These notes report only estimates from a machine-learned model of what the named methods would give, not calculations or measurements. Some random noise has been added.

The interface segregation energy for ScAg on Si(110) with substitutional Ga on the Si site at the interface (remark: an idealized interface), according to ML-r2SCAN, is about -1.25 eV.
We report the ML-r2SCAN interface segregation energy (referenced to the dopant inside the semiconductor, negative if the best interface site attracts it) for the OsO2 (relaxed from COD 9007542)/SiGe(001) interface with one Co atom in an interstitial position (remark: an idealized interface) as -1.5 eV.
Applied to an interstitial S atom at the interface between Ru2Si and SiGe(110) (remark: an idealized interface), ML-r2SCAN gives the segregation energy (minimum dopant energy over interface sites minus its energy within the semiconductor) as -1.1 eV.
The ML-r2SCAN prediction for the dopant segregation energy of the Be-on-Si substitution placed at the TiCr2-on-Si(111) interface (remark: an idealized interface) is about -2.0 eV.
Here the interface segregation energy for Mg on a host lattice site located at the Si(001)/CaGe boundary (remark: an idealized interface) is given by ML-r2SCAN as -1.4 eV.
For the segregation energy (negative when the best interface site is more stable than a site inside the semiconductor) for Ga on a host lattice site at the interface of Ge(111) with an overlayer of Hf3Si2 (remark: an idealized interface), the ML-r2SCAN value is -0.7 eV.
Entry for an interface between V (bcc) and SiGe(001) containing substitutional In on the Si site (remark: an idealized interface): ML-r2SCAN interface segregation energy (referenced to the dopant inside the semiconductor, negative if the best interface site attracts it) = -0.8 eV.
ML-r2SCAN dopant segregation energy for the C interstitial at the interface of Si(111) with an overlayer of TaCr2 (remark: an idealized interface): about -2.47 eV.
Using ML-r2SCAN, we find that the segregation energy (best interface site versus semiconductor bulk, negative values favour pile-up) for S occupying one Si site where IrSi meets SiGe(110) (remark: an idealized interface) is -2.37 eV.
If you need the interfacial segregation energy (energy at the preferred interface site, taking the semiconductor interior as zero) for In at a site normally held by Si at the junction of ScIr (relaxed from COD 1537629) and Si(110) (remark: an idealized interface), ML-r2SCAN gives -1.0 eV.
When Zn on the Si sublattice at the Si(110) face beneath a layer of PdSn3 (remark: an idealized interface) is treated with ML-r2SCAN, the interface segregation energy is -1.6 eV.
For one N atom in place of a host Ge atom where Ni2Si (Co2Si type) meets Ge(111) (remark: an idealized interface), the ML-r2SCAN dopant segregation energy (best interface site relative to the semiconductor interior, negative if the interface is preferred) is -1.10 eV.
When Mg on a host lattice site located at the Ge(110)/Zr3Si2 (U3Si2 type) boundary (remark: an idealized interface) is treated with ML-r2SCAN, the segregation energy per dopant atom is -1.7 eV.
Method: ML-r2SCAN; property: interface segregation energy (referenced to the dopant inside the semiconductor, negative if the best interface site attracts it); structure: Al at a site normally held by Si at the boundary between SiGe(110) and a film of K (bcc) (remark: an idealized interface); value: -0.79 eV.
